Surrogate-model predictions

[ML-predicted r2SCAN+rVV10] Nb4O5 (101) with a NbP (001) overlayer: ideal work of separation (W_sep) = 3.18 J/m²
[ML-predicted r2SCAN+rVV10] ZrW2 (111) with a NdPt2 (111) overlayer: ideal work of separation (W_sep) = 5.03 J/m²